Zn(10-10)/1L GeSe junction; ML-r2SCAN+rVV10 with HSE06 band edges (remark: this method failed a lab check); barrier height Φ_Bn: 0.9 eV
Ba3PdCd3 [Imm2, No. 44], (501) slab; ML-PBEsol; surface energy: 0.5 J/m^2